A fitted model's guesses for real and hypothetical materials:

Calculations on a dilute Al impurity in face-centered tetragonal indium with ML-r2SCAN yield a dissolution energy from the elemental solute of 0.55 eV. With ML-r2SCAN, we obtain for TlSr2LaCu2O7 [Cc] a predicted E_gap of 0.49 eV. Calculations on Cu2NiInS4 [I-42m, no. 121] with ML-r2SCAN yield a plasma frequency of 1.57 eV. Calculations on a barium-for-rubidium substitution (Ba_{Rb}) in rubidium molybdate [P-1, no. 2] with ML-HSE06 (remark: further charges may be stable) yield a (+/0) defect level above the top of the valence band of 4.82 eV. Calculations on crystalline NbTc on amorphous ZrO2 with 2 O/nm² between them with ML-r2SCAN (remark: a learned potential made the glass) yield an unrelaxed W_ad of 3.21 J/m^2. Calculations on bilayer FeC2N2Te2 with ML-r2SCAN+rVV10 (remark: this method failed a lab check) yield a separation energy per unit area of 0.250 J/m^2. With ML-r2SCAN, we obtain for the (0001) face of ScTiSn [P63/mmc, no. 194] an electron work function of 3.00 eV. With ML-r2SCAN+rVV10 with HSE06 band edges, we obtain for a SmSI(0001)/B(10-11) stack (remark: 4f levels left out) a VBO (SmSI relative to B) of -1.93 eV. Calculations on Ca2LaMg [P4mm] with ML-r2SCAN yield an E_f of -0.01 eV/atom. Calculations on the (110) face of ordered Cs0.5K0.5Se [Pmc21, no. 26] with ML-r2SCAN+rVV10 yield an ionisation energy of 3.00 eV. With ML-HSE06, we obtain for Sc3Ti3VN12F [R-3m, no. 166] a predicted E_gap of 0.00 eV. Calculations on P-6m2 MoP(10-10) on F-43m CdTe(110) with ML-r2SCAN+rVV10 with HSE06 band edges (remark: this method failed a lab check) yield a φ_Bn of 0.27 eV. Calculations on Y4SnBiSe2 [P2/m, no. 10] with ML-r2SCAN+rVV10 yield a plasma frequency of 3.50 eV. With ML-r2SCAN+rVV10 with HSE06 band edges, we obtain for 1L-MoSSe (S side down) in contact with Nb2CS2 (remark: this method failed a lab check) a φ_Bn of 1.20 eV. With ML-HSE06 + spin-orbit coupling, we obtain for the AlP0.5Sb0.5–In0.5Al0.5Sb heterointerface on a (001) InP substrate (remark: this method failed a lab check) a CBO (In0.5Al0.5Sb relative to AlP0.5Sb0.5) of 0.24 eV. Calculations on a Mg(0001)/SiC(100) (F-43m) Schottky contact with ML-r2SCAN+rVV10 with HSE06 band edges (remark: this method failed a lab check) yield a φ_Bn of 0.39 eV. Calculations on As0.44S0.56 glass with ML-r2SCAN+rVV10 (remark: a learned potential made the glass) yield a density of 3.20 g/cc. With ML-r2SCAN, we obtain for Sr2Pb [C2/m] a room-temperature resistivity of 106 micro-ohm cm. Calculations on crystalline TaTi on an a-Al2O3 substrate with ML-r2SCAN (remark: a learned potential made the glass) yield an unrelaxed W_ad of 3.86 J/m^2. Calculations on a BaO(100)/LaCuOSe(102) stack with ML-r2SCAN+rVV10 with HSE06 band edges yield a VBO (BaO relative to LaCuOSe) of -1.38 eV. Calculations on Ti4N5 [I4/m, no. 87] with ML-r2SCAN yield a room-temperature resistivity of 69 micro-ohm cm. With an ML model of an optimally tuned hybrid with spin-orbit coupling, we obtain for LaP2MgO4Br2 [I-4m2, no. 119] a predicted E_gap of 3.79 eV. With ML-r2SCAN, we obtain for BaB2Se6 [C2/m, no. 12] an electron effective mass of 0.93 m_0. Calculations on a dilute Y impurity in manganese [P4132, no. 213] with ML-r2SCAN yield a dissolution energy from the elemental solute of 0.99 eV. With ML-r2SCAN, we obtain for amorphous SiO2/HfO2 with an oxide layer of 75% Ho and 25% Pm (remark: a learned potential made the glass; this method failed a lab check; the HfO2 is largely crystalline) a V_t shift of -0.395 V. With ML-r2SCAN+rVV10, we obtain for Cd and Mg on each other's sites in MgCd3Po4 [P-43m] (charge: 0) a defect formation energy E_form of a closely spaced antisite pair of -0.04 eV. Calculations on the In0.75Ga0.25As–Al0.375Ga0.625As0.5625Sb0.4375 heterointerface on a (001) InP substrate with ML-HSE06 + spin-orbit coupling (remark: this method failed a lab check) yield a VBO (In0.75Ga0.25As relative to Al0.375Ga0.625As0.5625Sb0.4375) of -0.12 eV. Calculations on interstitial O in SrSeO3 [Pnma] with ML-HSE06 (remark: further charges may be stable) yield a (0/−) defect level above the top of the valence band of 2.61 eV. Calculations on amorphous Ge32Ga10As58 with ML-r2SCAN+D3 (remark: a learned potential made the glass) yield a formation energy per atom (ΔE_f) of -0.18 eV/atom. With ML-r2SCAN, we obtain for MoBi2O6 [Aea2, no. 41] an E_f of -1.74 eV/atom. Calculations on V2Pd8Zn [C2/m, no. 12] with ML-r2SCAN yield an elastic shear modulus of 62 GPa. With ML-r2SCAN+rVV10, we obtain for Ba2MgP2 [Cmc21, no. 36] an electron effective mass of 0.44 m_0.